Values estimated by a neural network (not calculations)

[ML-r²SCAN] non-crystalline Fe–Nb–B (71 at.% Fe, 9 at.% Nb and 20 at.% B) (remark: a learned potential made the glass; the modulus is about 15% above a fully relaxed glass's): E-modulus = 171 GPa